Output of a DFT surrogate for real and hypothetical materials (not first-principles results)

We ran ML-r²SCAN on monoclinic Zn(HSeO₃)₂ in P2₁/c, monoclinic (at 300 K) and found that its frequency below which heat is carried (50%) is 42.9 cm-1.
When orthorhombic Sr₂GaAlO₅ in Cmc2₁, orthorhombic is calculated with ML-r²SCAN, the universal anisotropy index is 1.55.
When non-crystalline 46.8SiO₂·15.6P₂O₅·14.3B₂O₃·23.4MgO is calculated with ML-r2SCAN+rVV10 (remark: a learned potential made the glass), the mean bond length is 1.639 Å.
When tetragonal TiAu₅Na₄ in P4/mmm, tetragonal is calculated with ML-r²SCAN, the elastic constant (C13) is 45 GPa.
When the ScPO₄(110)/rhombohedral SrCO₃(0001) interface is calculated with ML-r2SCAN+rVV10, the shortest distance across is 2.15 Å.
We ran ML-HSE06 on orthorhombic Li₂NiVF₇ in Imma, orthorhombic and found that its largest atomic moment is 1.82 μB.
When PaPo2 in P-3m1 is calculated with ML-r2SCAN shifted to the HSE06 gap, the refractive index at long wavelengths is 3.33.
We ran ML-r²SCAN on orthorhombic Ir₂PO in Pnma, orthorhombic and found that its magnetisation is 0.019 T.